Values estimated by a neural network for known or invented materials.

When DyTlTe2 (space group R-3m) is calculated with ML-r2SCAN and r2SCAN+rVV10, the static relative permittivity is 20.1. We ran an ML model of a learned potential on amorphous Al51Ti38Ge11 oxide and found that its mass density (ρ) is 3.62 g cm⁻³. When Zn5Ni (space group P4/mmm) is calculated with ML-r²SCAN, the plasma energy ħω_p is 8.05 eV. We ran ML-r2SCAN+rVV10 with HSE06 band edges on orthorhombic TaVO5(010) grown on cubic InP(111)A, lattice match 2 and found that its hole barrier from TaVO5 into InP is -2.90 eV. When Al0.375Ga0.625P/AlAs0.5625P0.4375 on AlP(001) is calculated with ML-HSE06 + SOC (remark: this method failed a lab check), the hole barrier from Al0.375Ga0.625P into AlAs0.5625P0.4375 is -0.05 eV. When Fm-3m NiSi2(110) on Pnma CaZrO3(010) is calculated with ML-r2SCAN+rVV10 with HSE06 band edges (remark: this method failed a lab check), the n-type barrier height is 1.84 eV. When TaN(110)/monolayer WSe2 is calculated with ML-r2SCAN+rVV10 with HSE06 band edges (remark: this method failed a lab check), the n-type barrier height is 0.54 eV. We ran ML-r2SCAN+rVV10 on cubic Na(110) on orthorhombic SrBi2Ta2O9(100) (remark: this method failed a lab check) and found that its work of interfacial separation is 1.67 J/m2. When NiAl(110) bonded to WO3(001) is calculated with ML-r2SCAN+rVV10 with HSE06 band edges, the n-type barrier height is 0.07 eV. We ran an ML model of a dielectric-dependent hybrid + SOC on the interface of Ca0.5Sr0.5SnO3 with Ba0.5Ca0.5Zr0.25Hf0.75O3 grown on BaHf0.25Ti0.75O3(001) (remark: this method failed a lab check) and found that its electron barrier from Sr0.5Ca0.5SnO3 into Ba0.5Ca0.5Zr0.25Hf0.75O3 is 1.65 eV. We ran ML-r²SCAN on Al3WNi2 (110) (space group Pmmm) and found that its specific surface energy is 2.10 J/m2. We ran ML-r²SCAN on Zn3Mg (space group Pnma) and found that its plasma energy ħω_p is 5.89 eV.